According to ML-r2SCAN+rVV10 with HSE06 band edges, Ir(001) on Li2SiO3(100) (lithium metasilicate type) has an Ec − EF at the interface of 3.63 eV.
According to ML-r²SCAN, ScAuGa4 (P4/mmm) has a plasma frequency of 5.21 eV.
At the ML-r²SCAN level, the RbCu2VTe4(110) surface (Ama2) shows a γ_surf of 0.18 J/m^2.
According to ML-HSE06 + spin-orbit coupling, the junction between AlxGa1−xSb (x = 0.3125) and In0.6875Ga0.3125As0.8125Sb0.1875 on AlSb(001) (remark: this method failed a lab check) has a band offset CBM(In0.6875Ga0.3125As0.8125Sb0.1875) − CBM(Al0.3125Ga0.6875Sb) of -1.07 eV.
According to ML-HSE, the ZnTeF6(11-20) surface (R-3) (from the bulk band edges) has an ionisation energy of 8.05 eV.
At the ML-r²SCAN level, amorphous Sn0.68W0.22Ga0.1Ox (remark: a learned potential made the glass) shows a static dielectric constant ε0 of 13.8.
At the ML-GGA-PBEsol level, SrHf3B4P2 (R-3m) shows a ρ(300 K) of 14.2 micro-ohm cm.
At the ML-HSE level, CuBiTeO6 (P4_2nm) shows a clamped-ion dielectric permittivity ε(∞) of 7.22.